compound, space group, case, functional, remark, result
C₁₅H₁₇NO₂S, P1̄, -, ML-r2SCAN, -, ε_elec from r2SCAN 2.83
V9Bi7O26, P-3, "neutral O vacancy, O-rich", ML-r2SCAN, -, formation energy E_f 3.72 eV
"crystalline Ni₃Ir/a-ZrO₂ stack, with 7 O/nm² at the interface", -, -, ML-r2SCAN, a learned potential made the glass, unrelaxed Wad 2.07 J/m²
VNi2 on ZnO(0001), -, -, ML-r2SCAN with HSE06 band edges, this method failed a lab check, n-type Schottky barrier -0.75 eV
(010) Au₂BaGeSe₄ surface, I222, from the bulk band edges, ML-r2SCAN+rVV10, -, ionization potential (IP) 5.12 eV
RaMoO4, I41/a, "Ra migration by the vacancy mechanism, charge: 2, path: the easiest", ML-r2SCAN on a learned potential's paths, -, activation energy for migration 1.58 eV
interface between Pb(111) and SrSnO₃(001), -, -, ML-r2SCAN+rVV10 with HSE06 band edges, -, n-type Schottky barrier 0.25 eV
IrLuS₃, P3̄1c, "neutral S vacancy, S-rich", ML-HSE06+D3, -, formation energy E_f 2.91 eV
YNiB, Cmc21, -, ML-r2SCAN, -, formation enthalpy -0.46 eV/atom
Hf2NbPd8, C2/m, -, ML-r2SCAN, -, bare plasma frequency ωpl 2.93 eV
Al₃Cs₂KO₂₄Se₆, Pc, -, ML-r2SCAN, -, estimated Eg 4.22 eV
Cu₃F₃₅Ga₂Li₆Na₄, C2/c, -, ML-r2SCAN+rVV10, -, formation enthalpy -2.24 eV/atom
O₄₈Pb₁₆WZr₁₅, I4mm, -, ML-HSE06, -, estimated Eg 1.05 eV
Hf₂Au/F-terminated diamond(111), -, -, ML-r2SCAN, -, interface energy per unit area -4.24 J/m²
BiO₇Ru₂Y, Imma, -, ML-r2SCAN, -, me* 1.78 m0
largely disordered V3Sr on amorphous ZrO2, -, -, ML-r2SCAN, a learned potential made the glass, unrelaxed Wad 3.91 J/m²